Surrogate-model predictions

NiGe(101) (Pnma)/ZrTe(11-20) (P-6m2) stack; ML-r2SCAN+rVV10; work of interfacial separation: 2.35 J/m^2
Im-3m V(110) on Ibam SiSe2(110); ML-r2SCAN+rVV10 (remark: this method failed a lab check: work of separation); work of interfacial separation: 1.53 J/m^2
Y$_{2}$C(0001) (R-3m)/PtTe$_{2}$(0001) (P-3m1) stack; ML-r2SCAN+rVV10; work of interfacial separation: 1.98 J/m^2
Sr$_{3}$SnO(100) (Pm-3m)/Tb(10-10) (P6$_{3}$/mmc) stack; ML-r2SCAN+rVV10; work of interfacial separation: 1.45 J/m^2
Ni$_{3}$Ge(100) (Pm-3m)/Lu$_{2}$Sn$_{2}$O$_{7}$(110) (Fd-3m) stack; ML-r2SCAN+rVV10 (remark: this method failed a lab check: work of separation); work of interfacial separation: 1.65 J/m^2
ScAl$_{3}$(111) (Pm-3m)/Ca(111) (Fm-3m) stack; ML-r2SCAN+rVV10; work of interfacial separation: 1.66 J/m^2
BN(110) (F-43m)/Li$_{2}$CeN$_{2}$(0001) (P-3m1) stack; ML-r2SCAN+rVV10; work of interfacial separation: 1.11 J/m^2
P-31m CdAs2O6(10-10) on P212121 ZnO2H2(101); ML-r2SCAN+rVV10; work of interfacial separation: 0.97 J/m^2
ScNi$_{2}$(110) (Fd-3m)/LuN(100) (Fm-3m) stack; ML-r2SCAN+rVV10 (remark: this method failed a lab check: work of separation); work of interfacial separation: 2.76 J/m^2
Cr$_{3}$C$_{2}$(101) (Pnma)/Cu$_{2}$O(110) (Pn-3m) stack; ML-r2SCAN+rVV10 (remark: this method failed a lab check: work of separation); work of interfacial separation: 2.42 J/m^2
HoTl(100) (Pm-3m)/ZrO$_{2}$(111) (Fm-3m) stack; ML-r2SCAN+rVV10 (remark: this method failed a lab check: work of separation); work of interfacial separation: 1.87 J/m^2
P-3m1 Co2AlSi2(11-20) on P3221 CaIr2P2(10-10); ML-r2SCAN+rVV10 (remark: this method failed a lab check: work of separation); work of interfacial separation: 1.83 J/m^2
Zn(10-10) (P6$_{3}$/mmc)/MgPd(100) (Pm-3m) stack; ML-r2SCAN+rVV10; work of interfacial separation: 2.82 J/m^2
Ni$_{2}$B(211) (I4/mcm)/Co$_{2}$Si(100) (Pnma) stack; ML-r2SCAN+rVV10; work of interfacial separation: 5.21 J/m^2
CuAu(101) on Ta2O5(100) (B-type pentoxide structure); ML-r2SCAN+rVV10 (remark: this method failed a lab check: a work of adhesion's change between two substrates); work of separation (WoS): 0.82 J/m^2
HfH$_{2}$(101) (I4/mmm)/Ba$_{3}$As$_{2}$O$_{8}$(0001) (R-3m) stack; ML-r2SCAN+rVV10 (remark: this method failed a lab check: work of separation); work of interfacial separation: 0.32 J/m^2
Ni$_{3}$S$_{2}$(21-31) (R32)/La$_{2}$O$_{2}$Te(103) (I4/mmm) stack; ML-r2SCAN+rVV10 (remark: this method failed a lab check: work of separation); work of interfacial separation: 0.72 J/m^2
TaIr$_{3}$(100) (Pm-3m)/CuAu(001) (P4/mmm) stack; ML-r2SCAN+rVV10; work of interfacial separation: 4.83 J/m^2
I4122 CdAs2(110) on C2/c Nb2O5(100); ML-r2SCAN+rVV10; work of interfacial separation: 0.74 J/m^2
V(110) on a Ti-terminated Ti$_{2}$AlN(0001) substrate; ML-r2SCAN+rVV10 (remark: this method has passed no lab check, and failed one on pairs that react); work of separation (WoS): 5.11 J/m^2
F-43m BeS(111)B on P63/mmc InGaO3(0001); ML-r2SCAN+rVV10; work of interfacial separation: 2.04 J/m^2
P4/nmm PbClF(001) on F-43m CuI(110); ML-r2SCAN+rVV10; work of interfacial separation: 0.28 J/m^2
Fe$_{3}$C(010) (Pnma)/YPO$_{4}$(110) (I4$_{1}$/amd) stack; ML-r2SCAN+rVV10 (remark: this method failed a lab check: work of separation); work of interfacial separation: 0.91 J/m^2
AgAlSe$_{2}$(101) (I-42d)/TmNiSb(100) (F-43m) stack; ML-r2SCAN+rVV10; work of interfacial separation: 1.41 J/m^2
ZrRu(100) (Pm-3m)/W(100) (Pm-3n) stack; ML-r2SCAN+rVV10; work of interfacial separation: 5.7 J/m^2
Nb$_{3}$S$_{4}$(11-20) (P6$_{3}$/m)/LuPd(100) (Pm-3m) stack; ML-r2SCAN+rVV10; work of interfacial separation: 2.48 J/m^2
P21/m NbSe3(001) on P-4m2 InGaP2(112) [zincblende (110)]; ML-r2SCAN+rVV10 (remark: this method failed a lab check: work of separation); work of interfacial separation: 0.52 J/m^2
BiVO$_{4}$(010) (Pbcn)/4H SiC(11-20) stack; ML-r2SCAN+rVV10; work of interfacial separation: 2.89 J/m^2
NbC(100) (Fm-3m)/Ti$_{3}$SiC$_{2}$(10-12) (P6$_{3}$/mmc) stack; ML-r2SCAN+rVV10; work of interfacial separation: 2.95 J/m^2
ScGe$_{2}$(021) (Cmcm)/ScAl$_{3}$(110) (Pm-3m) stack; ML-r2SCAN+rVV10; work of interfacial separation: 2.5 J/m^2
Pm-3m YbIn(111) on Fd-3m TiW(111) [bcc (111)]; ML-r2SCAN+rVV10; work of interfacial separation: 2.8 J/m^2
Cmcm CsCuO(010) on Fm-3m K2Te(111); ML-r2SCAN+rVV10; work of interfacial separation: 0.39 J/m^2